Surrogate-model predictions for possibly hypothetical materials (not simulated directly):

compound, symmetry, theory, G [GPa]
HfCo2SiC, Cmcm, ML-r2SCAN meta-GGA, 111